Estimated by a model fitted to DFT

{"compound": "zinc-blende SiGe", "space_group": "F-43m", "system": "Fe interstitial beside Sb on the Si site, an ordered alloy", "method": "ML-estimated HSE06", "binding energy of the pair in charge state +1 [eV]": 0.05}
{"compound": "wurtzite GaN", "space_group": "P63mc", "system": "nearest-neighbour pair of F at a site normally held by N and the Nb-on-Ga substitution", "method": "ML-predicted HSE06", "binding energy (positive if they attract) (F_N(+2) + Nb_Ga(+2) → F_N–Nb_Ga(+4)) [eV]": -1.85}
{"compound": "4H-SiC", "system": "single Sn atom replacing C and N at an interstitial site on neighbouring sites", "method": "surrogate HSE06", "binding energy (positive if they attract) (Sn_C(0) + N_i(-1) → Sn_C–N_i(-1)) [eV]": 0.06}
{"compound": "In0.5Ga0.5As, with In and Ga in alternate (001) planes (the real alloy is mostly random)", "system": "Lu substituting for Ga and P substituting for In on neighbouring sites", "method": "estimated HSE06", "binding energy in the neutral charge state [eV]": 0.38}
{"compound": "monoclinic HfO2", "space_group": "P21/c", "system": "C occupying one O site next to W on the Hf sublattice", "method": "ML-predicted HSE06", "association energy for C_O(-2) + W_Hf(0) → C_O–W_Hf(-2) [eV]": 0.7}
{"compound": "tetragonal SrTiO3", "system": "complex of substitutional Na on the Sr sublattice and Sn on the Sr site", "method": "ML-estimated HSE06", "reaction energy gain for Na_Sr(-1) + Sn_Sr(+2) → Na_Sr–Sn_Sr(+1) [eV]": 0.04}
{"compound": "GaAs", "system": "vanadium interstitial next to a niobium-on-gallium substitution", "method": "estimated HSE06", "binding energy (positive if they attract) (Nb_Ga(+1) + vanadium_i(+2) → Nb_Ga–vanadium_i(+3)) [eV]": -0.17}
{"compound": "diamond cubic Si", "system": "Pt on Si's site next to interstitial Fe", "method": "ML-predicted HSE06", "energy gain upon Pt_Si(0) + Fe_i(+1) → Pt_Si–Fe_i(+1) [eV]": 0.71}
{"compound": "monoclinic ZrO2", "system": "extra O atom between lattice sites and a single Sr atom replacing Zr on neighbouring sites", "method": "ML-estimated HSE06", "reaction energy gain for Sr_Zr(-2) + O_i(-2) → Sr_Zr–O_i(-4) [eV]": -0.13}
{"compound": "cubic Y2O3", "space_group": "Ia-3", "system": "nearest-neighbour pair of substitutional Ca on the Y site and substitutional Zn on the Y site", "method": "ML-HSE06", "complex binding energy with E_F at the conduction band's bottom [eV]": -0.62}
{"compound": "BN", "space_group": "F-43m", "system": "nearest-neighbour pair of O substituting for N and the Y-on-B substitution", "method": "ML-predicted HSE06", "E_B (neutral) [eV]": 1.97}
{"compound": "zinc-blende InP", "system": "chlorine atom at an interstitial site beside gallium at a phosphorus site", "method": "ML-estimated HSE06", "complex binding energy with E_F at mid-gap [eV]": 0.88}
{"compound": "wurtzite BeO", "system": "first-neighbour pair formed by La on the Be sublattice and substitutional Cd on the Be site", "method": "estimated HSE06", "binding energy with pair and constituents neutral [eV]": 0.74}
{"compound": "α-quartz SiO2", "system": "Cd_Si-O_i complex", "method": "ML-HSE06", "binding energy for E_F pinned at the valence band's top [eV]": 1.74}
{"compound": "rutile (TiO2)", "system": "1NN complex of the Fe interstitial with one K atom in place of a host Ti atom", "method": "ML-HSE06", "fixed-charge binding energy for K_Ti(-1) + Fe_i(+3) → K_Ti–Fe_i(+2) [eV]": 0.54}
{"compound": "cubic ZnS", "system": "N_S-K_i pair", "method": "ML-predicted HSE06", "pair binding energy for a Fermi level at mid-gap [eV]": 0.83}
{"compound": "fluorite CeO2", "system": "Ba_Ce-Sc_Ce complex", "method": "ML-predicted HSE06", "neutral complex dissociation energy [eV]": 1.16}
{"compound": "β-Ga2O3", "system": "interstitial Ga beside a Be_i interstitial", "method": "surrogate HSE06", "complex binding energy for total charge +5 [eV]": -1.47}
{"compound": "sinoite (Si2N2O)", "system": "Cd_Si-Li_Si pair", "method": "ML-HSE06", "association energy for Cd_Si(0) + Li_Si(0) → Cd_Si–Li_Si(0) [eV]": 1.81}
{"compound": "Hf0.5Zr0.5O2 in hafnia's polar orthorhombic form, with Hf and Zr in alternate (001) planes", "system": "Ca on the Hf sublattice paired with Si at a site normally held by Hf at nearest-neighbour distance", "method": "ML-HSE06", "pair binding energy (Ca_Hf(-2) + Si_Hf(0) → Ca_Hf–Si_Hf(-2)) [eV]": 0.54}
{"compound": "CaF2", "space_group": "Fm-3m", "system": "Cl substituting for F next to Si substituting for F", "method": "ML-predicted HSE06", "binding energy for Cl_F(0) + Si_F(+1) → Cl_F–Si_F(+1) [eV]": 1.68}
{"compound": "wurtzite AlN", "system": "substitutional Zr on the Al sublattice paired with a Cr interstitial", "method": "ML-predicted HSE06", "binding energy of the +1 complex [eV]": 0.85}
{"compound": "diamond", "system": "Ag on C's site next to interstitial Cu", "method": "surrogate HSE06", "pair binding energy for a Fermi level at mid-gap [eV]": 3.8}
{"compound": "periclase (MgO)", "system": "Cu_i-N_i pair", "method": "ML-estimated HSE06", "fixed-charge binding energy (q = +2) [eV]": 0.7}